Surrogate-model predictions

{"compound": "Pmn21 Cu3AsS4(010) on I41/amd ThSiO4(100)", "method": "surrogate r2SCAN+rVV10", "ideal work of separation [J m-2]": 0.89}
{"compound": "Mg(0001)/V3B4(112) junction", "method": "surrogate r2SCAN+rVV10", "ideal work of separation [J m-2]": 2.5}
{"compound": "HoTl(111)/TiO2(101) [P4_2/mnm] junction", "method": "surrogate r2SCAN+rVV10", "remark": "this method failed a lab check: work of separation", "ideal work of separation [J m-2]": 2.77}
{"compound": "NbP(001)/TaTe2(20-1) junction", "method": "surrogate r2SCAN+rVV10", "ideal work of separation [J m-2]": 2.11}
{"compound": "Fm-3m Pb(100) on Pm-3m PdCu3(110)", "method": "surrogate r2SCAN+rVV10", "ideal work of separation [J m-2]": 2.39}
{"compound": "HoHg(111)/MoP2(111) junction", "method": "surrogate r2SCAN+rVV10", "ideal work of separation [J m-2]": 2.68}
{"compound": "TiGa3(112)/Ho2O3(100) junction", "method": "surrogate r2SCAN+rVV10", "remark": "this method failed a lab check: work of separation", "ideal work of separation [J m-2]": 1.16}
{"compound": "WB2(0001)/Co2Si(100) junction", "method": "surrogate r2SCAN+rVV10", "ideal work of separation [J m-2]": 5.49}